README: all listed values are machine-learned estimates of what the stated method would give and should not be cited as calculations or measurements. Some random noise has been added.

As for the Cd_Si–B_i complex in 3C-SiC, the E_b (neutral pair from neutral constituents, isolated defects minus complex) with estimated hybrid DFT (HSE06) comes out at 3.2 eV.
Question: For the antimony-hafnium pair (Sb_S–Hfᵢ) in tungstenite (WS₂) (P6₃/mmc), what is the binding energy (positive if they attract) (between neutral defects) in estimated hybrid DFT (HSE06)? Answer: about 0.88 eV.
As for the (Bi_O–Fe_In) defect complex in bixbyite indium sesquioxide, the association energy for neutral pair from neutral constituents (energy released on pairing) with estimated hybrid DFT (HSE06) comes out at 1.7 eV.
For a single zirconium adatom adjacent to a single calcium atom replacing W in 1L WSe₂, the binding energy (separated minus paired, all defects neutral) expected from estimated hybrid DFT (HSE06) is 1.3 eV.
The estimated hybrid DFT (HSE06) number for the binding energy (positive if they attract) (between neutral defects) of the Va_O–Bi_Zr pair in hafnium zirconate (No. 7, ordered alloy phase) is 1.8 eV.
The binding energy (positive if they attract) (between neutral defects) that estimated hybrid DFT (HSE06) assigns to Co on Sn's site next to Sb on O's site in alpha-SnO (P4/nmm) is 1.0 eV.
Estimated hybrid DFT (HSE06) | a complex of C at the N position and Sc at the Al position in 2H-AlN | E_bind for neutral defects (isolated defects minus complex) | 0.7 eV
System: a Sb substitutional on N next to interstitial Cr (Sb_N–Cr_i) in hexagonal BN; functional: estimated hybrid DFT (HSE06); E_bind (positive = bound) for neutral defects: -0.39 eV.
We consider a vacancy of Ga next to interstitial Sc in CuAu-I ordered InGaAs2 (P-4m2, an ordered alloy), for which the estimated hybrid DFT (HSE06) binding energy (positive if they attract) (between neutral defects) is 3.8 eV.
Next is Cl on O's site next to interstitial Al in rutile SnO2 (P42/mnm), where estimated hybrid DFT (HSE06) puts the binding energy of the complex (> 0 is attractive) for neutral defects at -0.5 eV.
Checked the estimated hybrid DFT (HSE06) binding energy (positive if they attract) (between neutral defects) for the Sc_i-Se_O complex in C-type yttrium oxide and got 0.4 eV.
Within estimated hybrid DFT (HSE06), the binding energy (> 0 is attractive) for neutral pair from neutral constituents for a Ruᵢ-Zn_Ti pair in antiferrodistortive SrTiO₃ comes to about 3.2 eV.
For a single scandium adatom and a single niobium adatom in adjacent positions in the 1L WSe₂ lattice, the defect-pair binding energy (all species neutral, positive for attraction) expected from estimated hybrid DFT (HSE06) is 3.5 eV.
The binding energy (positive if they attract) (between neutral defects) that estimated hybrid DFT (HSE06) assigns to P substituting for N paired with O substituting for N in B1 N1 (F-43m) is 1.1 eV.
Property: binding energy Eb (> 0 is attractive) for neutral pair from neutral constituents; system: the nickel interstitial next to the tungsten interstitial in wurtzite aluminium nitride; estimated hybrid DFT (HSE06) value: 2.72 eV.
This section concerns the Ni_Si-H_i complex in zinc-blende silicon carbide, whose E_b (positive means attraction) for neutral defects in estimated hybrid DFT (HSE06) is 3.46 eV.
